Formula & Symmetry & Theory & Hole density of states mass [m_e] \\
\hline
H$_{15}$N$_3$O$_{14}$ & Cc & ML-r2SCAN+rVV10 & 18.9 \\
Br$_7$Hf$_4$I$_{17}$K$_2$Rb$_6$ & P$\bar{4}$m2 & ML-r2SCAN+rVV10 & 2.44 \\
AgHfInS$_3$ & P2$_1$/m & ML-r2SCAN & 1.28 \\
Cs$_6$F$_{20}$Fr$_4$Se$_{10}$U$_5$ & P1 & ML-r2SCAN & 7.7 \\